{"formula": "CuScO2(11-20)/SeO2(100) interface", "xc": "ML-r2SCAN+rVV10 with HSE06 band edges", "valence band offset (film relative to the substrate) [eV]": 3.41}
{"formula": "CaTiO3(010)/WS2(0001) interface", "xc": "ML-r2SCAN+rVV10 with HSE06 band edges", "valence band offset (film relative to the substrate) [eV]": -1.58}
{"formula": "F-43m TiPtGe(100) on P63/mmc CuScO2(11-20)", "xc": "ML-r2SCAN+rVV10 with HSE06 band edges", "valence band offset (film relative to the substrate) [eV]": 1.57}
{"formula": "CaPtO3(011)/FeSi(100) interface", "xc": "ML-r2SCAN+rVV10 with HSE06 band edges", "valence band offset (film relative to the substrate) [eV]": -0.79}
{"formula": "Y2SiO5(11-1)/ScAlN2(110) [wurtzite (10-10)] interface", "xc": "ML-r2SCAN+rVV10 with HSE06 band edges", "valence band offset (film relative to the substrate) [eV]": -2.09}
{"formula": "NaBiO3(0001)/BaTiF6(10-10) interface", "xc": "ML-r2SCAN+rVV10 with HSE06 band edges", "valence band offset (film relative to the substrate) [eV]": 3.15}
{"formula": "InTaO4(010)/Dy2O3(110) interface", "xc": "ML-r2SCAN+rVV10 with HSE06 band edges", "remark": "4f levels left out", "valence band offset (film relative to the substrate) [eV]": -0.46}
{"formula": "P-43m Cu3TaS4(110) on I-42d CuInSe2(110)", "xc": "ML-r2SCAN+rVV10 with HSE06 band edges", "valence band offset (film relative to the substrate) [eV]": -0.35}
{"formula": "InS(010)/TlInS2(10-10) interface", "xc": "ML-r2SCAN+rVV10 with HSE06 band edges", "valence band offset (film relative to the substrate) [eV]": -0.65}
{"formula": "ZnIn2Se4(100)/InNbO4(010) interface, fit 2", "xc": "ML-r2SCAN+rVV10 with HSE06 band edges", "valence band offset (film relative to the substrate) [eV]": 1.19}
{"formula": "SrCaSn(100)/GaAs(110) interface", "xc": "ML-r2SCAN+rVV10 with HSE06 band edges", "valence band offset (film relative to the substrate) [eV]": 0.65}
{"formula": "RbDyS2(0001)/SnSe(100) [Pnma] interface, fit 2", "xc": "ML-r2SCAN+rVV10 with HSE06 band edges", "remark": "4f levels left out", "valence band offset (film relative to the substrate) [eV]": 0.75}
{"formula": "HfS2(0001)/ZnAl2S4(100) interface", "xc": "ML-r2SCAN+rVV10 with HSE06 band edges", "valence band offset (film relative to the substrate) [eV]": 0.88}
{"formula": "P(010)/CdP2(100) interface", "xc": "ML-r2SCAN+rVV10 with HSE06 band edges", "valence band offset (film relative to the substrate) [eV]": 0.47}
{"formula": "CaHCl(001)/cubic C(111) interface, fit 4", "xc": "ML-r2SCAN+rVV10 with HSE06 band edges", "valence band offset (film relative to the substrate) [eV]": -0.10}
{"formula": "Te(10-10)/PbZrO3(100) interface", "xc": "ML-r2SCAN+rVV10 with HSE06 band edges", "valence band offset (film relative to the substrate) [eV]": 1.18}